Crystal & Space group & Functional & Remark & Result \\
\hline
amorphous SiO2/HfO2 with a mixed-oxide dipole layer (75% Pm, 25% Nb) & - & ML-r2SCAN meta-GGA & a learned potential made the glass; this method failed a lab check; the HfO2 is largely crystalline & Vt shift -0.404 V \\
ZrAg7Sb24Pd10 & P4/mmm & ML-r2SCAN meta-GGA & - & E_form -0.18 eV atom⁻¹ \\